Machine-learning estimates, not calculations

Formula, Method, Remark, Work of separation [J/m²]
Pm-3m SrTl(111) on P2/c ScTaO4(110), ML-predicted r2SCAN+rVV10, this method failed a lab check: work of separation, 1.33
orthorhombic Pd3B(010)/hexagonal Hf(10-10) interface, ML-predicted r2SCAN+rVV10, -, 4.84
bcc V(110)/η′-Cu6Sn5(110) interface, ML-predicted r2SCAN+rVV10, -, 3.31
fcc Cu(110)/cubic Cs2SnCl6(110) interface, ML-predicted r2SCAN+rVV10, this method failed a lab check: work of separation, 0.81
F-43m GaP(111)B on I-42d CuPN2(100), ML-predicted r2SCAN+rVV10, -, 1.99
Rh(111) on MoSi2(110) (molybdenum disilicide structure), ML-predicted r2SCAN+rVV10, "this method has passed no lab check, and failed one on pairs that react", 4.76
P4/mmm PdHg(111) on Fm-3m LaN(100), ML-predicted r2SCAN+rVV10, this method failed a lab check: work of separation, 1.87
cubic CoSi2(111)/cubic RhSi(111) interface, ML-predicted r2SCAN+rVV10, -, 3.96
fcc Rh(110)/triclinic Te3SeO8(001) interface, ML-predicted r2SCAN+rVV10, this method failed a lab check: work of separation, 1.03
orthorhombic PtSi(101)/cubic CsF(110) interface, ML-predicted r2SCAN+rVV10, this method failed a lab check: work of separation, 0.75
P6/mmm YSi2(11-20) on I4/mcm W5Si3(100), ML-predicted r2SCAN+rVV10, -, 2.22
orthorhombic TiSi(210)/cubic Xe(100) interface, ML-predicted r2SCAN+rVV10, this method failed a lab check: work of separation, 0.19
A15 Nb3Au(100)/tetragonal LaCuOS(102) interface, ML-predicted r2SCAN+rVV10, this method failed a lab check: work of separation, 2.11
K(110) on VN(110) (rock salt structure), ML-predicted r2SCAN+rVV10, "this method has passed no lab check, and failed one on pairs that react", 1.12
hexagonal WC(10-10)/monoclinic Pt5Se4(001) interface, ML-predicted r2SCAN+rVV10, -, 1.72
TaN(10-10) [P-6m2]/cubic TaC(100) interface, ML-predicted r2SCAN+rVV10, -, 1.31
tetragonal FeNi(101)/cubic GaN(110) interface, ML-predicted r2SCAN+rVV10, this method failed a lab check: work of separation, 2.81
P213 RhSi(100) on F-43m LiZnN(100), ML-predicted r2SCAN+rVV10, this method failed a lab check: work of separation, 1.85
hexagonal LaGa2(10-12)/cubic CdSe(100) interface, ML-predicted r2SCAN+rVV10, this method failed a lab check: work of separation, 1.74
rhombohedral Ge4As2Te7(0001)/rhombohedral LaAlO3(0001) interface, ML-predicted r2SCAN+rVV10, -, 0.31
Fm-3m Pd(110) on R-3m PtTe(0001), ML-predicted r2SCAN+rVV10, -, 2.17
β-W(110)/hexagonal MnBi(10-10) interface, ML-predicted r2SCAN+rVV10, -, 2.96
AlB2-type YSi2(11-20)/hexagonal Ta4AlC3(0001) interface, ML-predicted r2SCAN+rVV10, -, 3.24
cubic TaN(100)/hexagonal TiB2(10-12) interface, ML-predicted r2SCAN+rVV10, -, 4.47